| compound | symmetry | case | functional | remark | result |
|---|---|---|---|---|---|
| amorphous Sb-As-Si (33 at.% As and 27 at.% Si, balance Sb) | - | - | ML-r2SCAN+D3 | a learned potential made the glass | ΔE_f 0.0 eV atom⁻¹ |
| BaCu4P2 | Cmmm | - | ML-HSE06 hybrid DFT | - | predicted E_gap 0.0 eV |
| Au3In/CdSe(10-10) stack | - | - | ML-r2SCAN meta-GGA | - | interface energy per unit area 0.3 J/m^2 |
| C12H15FN2O4 | C2, #5 | - | ML-r2SCAN+rVV10 | - | elastic shear modulus 6 GPa |
| TiCr2/c-BN(110) stack | - | - | ML-r2SCAN with HSE06 band edges | this method failed a lab check | Φ_Bn 3.1 eV |
| TiCdFe2Ag2Hg2O8 | P-4, #81 | - | ML-r2SCAN meta-GGA | - | ε(0) 14 |
| rubidium sodium plutonium sulfide (RbNaPuS3) | P21/m, #11 | (10-1) slab | ML-r2SCAN+rVV10 | - | specific surface energy 0.4 J/m^2 |
| Er2Cu(SO4)2(TeO3)2 | P-1, #2 | - | ML-r2SCAN and HSE06 | - | ε(0) 9 |
| Sn3Pd12Ge | P4/mmm | - | ML-r2SCAN meta-GGA | - | predicted E_gap 0.0 eV |
| CaAsPH4O4 | Fdd2, #43 | - | ML-r2SCAN+rVV10 | - | electron effective mass m* 1.6 m_e |
| GaIrWO6 | P42nm | - | ML-r2SCANh | - | ε(0) 19 |
| BiScO3 | C2/c | (20-1) surface, from the bulk band edges | ML-HSE06 hybrid DFT | - | ionisation energy 5.9 eV |
| SrAcBS4 | P21/m, #11 | - | ML-r2SCAN meta-GGA | - | hole mass 0.8 m_e |
| Li(110) on an YAlO3(100) substrate | - | - | ML-r2SCAN+rVV10 with HSE06 band edges | - | Φ_Bn 2.2 eV |
| amorphous La76C24 oxide | - | - | ML-r2SCAN with HSE06's shift | a learned potential made the glass; this method failed a lab check | predicted optical band gap E_g from the Tauc plot 5.1 eV |
| barium iron niobium oxide (Ba2FeNbO6) | Fm-3m, #225 | (111) slab, from the bulk band edges | ML-HSE06 hybrid DFT | - | ionisation energy 5.0 eV |
| strontium gold tin selenide (SrAu2SnSe4) | I222, #23 | Sc substitutional on Sn (Sc_{Sn}), at the defect's most favorable μ limit | ML-r2SCAN+rVV10 with HSE06 band edges | further charges may be stable | formation energy (E_F = E_g/2) 0.3 eV |
| Ni2ScNbO6 | P21/c | O migration by the vacancy mechanism, charge: -2, path: the easiest | ML-r2SCAN on a learned potential's paths | - | E_m 0.9 eV |
| Bi2GeO5(110) (Cmc21)/InP(110) (F-43m) stack | - | - | ML-r2SCAN+rVV10 with HSE06 band edges | - | VBM of Bi2GeO5 relative to InP -1.9 eV |
| InBi | F-43m | neutral Bi vacancy, Bi-rich | ML-r2SCAN+rVV10 | - | E_f 2.0 eV |
| amorphous Si26.4Al5.5Ta4.8O44.4N19 | - | - | an ML model of a learned potential | - | mass per unit volume 3.4 g/cm³ |
| Os(0001) on a Mo2N(101) substrate | - | - | ML-r2SCAN+rVV10 | this method failed a lab check | interface separation energy 4.3 J/m^2 |
| lithium magnesium zirconium nitride (Li2MgZr2N4) | Pm, #6 | neutral N vacancy (V_{N}), N-rich growth conditions | ML-r2SCAN meta-GGA | - | E_f 3.9 eV |
| potassium sodium arsenide (KNa2As) | Pmmn, #59 | - | ML-r2SCAN meta-GGA | - | ε(0) 13 |
| interface of In0.3125Ga0.6875As0.3125Sb0.6875 with In0.0625Ga0.9375As0.3125Sb0.6875 (substrate: InAs0.6875Sb0.3125(001)) | - | - | ML-HSE06 + SOC | this method failed a lab check | VBM of In0.3125Ga0.6875As0.3125Sb0.6875 relative to In0.0625Ga0.9375As0.3125Sb0.6875 -0.1 eV |
| ordered ZnTe0.8Se0.2(211) slab | I-4, #82 | - | ML-r2SCAN meta-GGA | - | ionisation energy 5.5 eV |
| La2RhPd intermetallic | P21/m, #11 | - | ML-r2SCAN meta-GGA | - | incompressibility 74 GPa |
| Ti(0001) on a BiOCl(001) substrate | - | - | ML-r2SCAN+rVV10 with HSE06 band edges | - | Φ_Bn 0.4 eV |
| scandium hafnium titanium nitride (ScHf6TiN10) | C2/m, #12 | - | ML-r2SCAN meta-GGA | - | predicted E_gap 0.0 eV |
| a-SiO2/a-HfO2 interface with Sc–La oxide interlayer (cation ratio 50:50) | - | - | ML-r2SCAN meta-GGA | a learned potential made the glass; this method failed a lab check; the HfO2 is largely crystalline | shift in threshold voltage -0.41 V |
| SiO2/crystalline VN interface | - | - | ML-r2SCAN meta-GGA | a learned potential made the glass; this method failed a lab check | WF_eff 4.0 eV |
| Zr9SiO20(010) slab | C2/m, #12 | - | ML-r2SCAN meta-GGA | - | specific surface energy 1.3 J/m^2 |